Surrogate-model predictions for known or invented materials:

ML-r²SCAN predicts that a FeMn$_2$As(10$\bar{1}$7) slab in R$\bar{3}$m, no. 166 has a specific surface energy of 1.06 J/m². ML-r²SCAN predicts that the (0 0 1) surface of CeMgPa₂O₈ (cerium magnesium protactinium oxide) in I-4m2 has a specific surface energy of 0.99 J/m². ML-r²SCAN gives an As$_3$PPb$_8$SeS$_3$(11$\bar{2}$0) slab in R3m, no. 160 a specific surface energy of 0.36 J/m². ML-r²SCAN predicts that the (131) surface of LiTlBaO3 in C2/c has a specific surface energy of 0.69 J/m². ML-r²SCAN gives a ReGa$_{16}$Y$_7$N$_{24}$(10$\bar{1}$) slab in Pm, no. 6 a specific surface energy of 1.46 J/m². ML-r²SCAN gives a Ga$_4$W$_2$Ge(101) slab in P4/mbm, no. 127 a specific surface energy of 1.26 J/m². ML-r²SCAN predicts that a Cu$_3$Fe$_2$(11$\bar{2}$0) slab in P6$_3$/mcm, no. 193 has a specific surface energy of 1.90 J/m². ML-r²SCAN gives an AlZn$_2$Ca$_2$(20$\bar{1}$) slab in C2/c, no. 15 a specific surface energy of 0.79 J/m². ML-r²SCAN predicts that an InPd$_4$Ge(011) slab in Pnma, no. 62 has a specific surface energy of 1.25 J/m². ML-r²SCAN predicts that the (10-13) surface of HfCrP2 in P63/mmc has a specific surface energy of 1.52 J/m². ML-r²SCAN+rVV10 gives the (0001) facet of vanadium arsenide (VAs) in P6$_3$/mmc, no. 194 a specific surface energy of 2.16 J/m². ML-r²SCAN predicts that the (110) surface of Mn3Fe8Si5 in Pm-3m has a specific surface energy of 2.21 J/m². ML-r²SCAN+rVV10 predicts that a Cr$_2$Rb$_6$Se$_7$(20$\bar{1}$) slab in C2, no. 5 has a specific surface energy of 0.26 J/m². ML-r²SCAN gives a NiBa$_2$N$_2$(110) slab in I4/mmm, no. 139 a specific surface energy of 0.44 J/m². ML-r²SCAN predicts that an AuSiNS(100) slab in P4/nnc, no. 126 has a specific surface energy of 0.25 J/m². ML-r²SCAN predicts that an In$_2$Ni$_8$Se(110) slab in P4/mmm, no. 123 has a specific surface energy of 1.49 J/m².